Formula & Symmetry & Functional & B/G ratio \\
\hline
CuNbMn4S8 & #216 & ML-r2SCAN meta-GGA & 3.09 \\
BaPd2Sn2 & #139 & ML-r2SCAN meta-GGA & 2.97 \\
Al3Sc2Au3 & #71 & ML-r2SCAN meta-GGA & 2.54 \\
Sr2C2Te & P4bm & ML-r2SCAN meta-GGA & 2.10 \\
Zr2CuAl3 & P42/nnm & ML-r2SCAN meta-GGA & 1.48 \\
La2CuN & #63 & ML-r2SCAN meta-GGA & 2.53 \\
čejkaite (sodium uranyl tricarbonate) & #9 & ML-r2SCAN meta-GGA & 2.07 \\
Zr3Ti4Cu3Ag & P63/mmc & ML-r2SCAN meta-GGA & 2.70 \\
Sr2AsSi & #38 & ML-r2SCAN meta-GGA & 1.45 \\
MgZr2Co2 & #127 & ML-r2SCAN meta-GGA & 2.79 \\
BaSr3Ca2O6 & #166 & ML-r2SCAN meta-GGA & 1.68 \\
CaYCuIn & F-43m & ML-r2SCAN meta-GGA & 2.13 \\